Values estimated by a neural network for known or invented materials.

Within ML-r2SCAN, Y7Ir2Bi2 (space group Imm2) is found to have a K0 of 67 GPa. La5Ni2Au (space group I4/mcm) was studied in ML-r2SCAN, where its plasma frequency equals 2.33 eV. Within ML-r2SCAN, a Ra2LaPaO6(001) slab (space group C2/m, #12) is found to have a surface energy of 0.98 J m-2. Within ML-r2SCAN, the point defect V_Zn^0 in SrLa3Zn8 (space group Cm, #8) (Zn-rich growth conditions) is found to have a formation energy of 0.79 eV. a K2MgO2(010) slab (space group Ibam, #72) was studied in ML-r2SCAN, where its surface energy equals 0.40 J m-2. The point defect La_Y in Y3AlSe6 (space group P-1, #2) (in the growth environment that most promotes this defect) was studied in ML-r2SCAN with HSE06 band edges (remark: further charges may be stable), where its ΔHf (EF = E_VBM + Eg/2) equals 0.21 eV. The point defect Mg_Ga in InGa7N8 (space group Cm, #8) was studied in ML-HSE06 (remark: further charges may be stable), where its trap level Et − Ev (-/0) equals 0.16 eV. Within ML-r2SCAN, quasi-harmonic to first order, V2MoCr (space group P4/mmm) is found to have a r2SCAN-calculated average linear thermal expansivity at T = 300 K of 7.9 10⁻⁶/K. Within ML-HSE06, the point defect Gd_Ag in Ce4TlAg3Se8 (space group P21, #4) (remark: further charges may be stable; 4f levels left out) is found to have a trap level Et − Ev (-/0) of 1.79 eV. Within ML-r2SCAN, a film of VRh on Ga2AsSb(001) is found to have an interfacial energy of 0.38 J m-2. NaLi3GeO4 (space group I4/m) was studied in ML-r2SCAN, where its electron band mass equals 0.52 m_0. The (100) surface of Ca3In2Ge3 (space group Pnma) was studied in ML-r2SCAN, where its work function Φ equals 3.27 eV. CuPt3O4 (space group Cmmm) was studied in ML-r2SCAN (remark: without LO-TO splitting), where its top zone-centre optical mode equals 671 cm⁻¹. Within ML-r2SCAN+rVV10, the C15 PrMg2(100)/hexagonal SrCuAs(11-20) interface (remark: this method failed a lab check) is found to have a W_sep of 1.57 J m-2. Within ML-r2SCAN+rVV10, the tetragonal nickel fluoride (110)/pyrochlore lanthanum zirconate (110) interface (remark: this method failed a lab check) is found to have a W_sep of 0.97 J m-2. Sb2Te2Se (space group P-3m1) (temperature: 300) was studied in ML-r2SCAN+rVV10, where its lattice contribution to the thermal conductivity at 300 K (directional average, single isotope per element, r2SCAN + BTE) equals 1.74 W/(m K).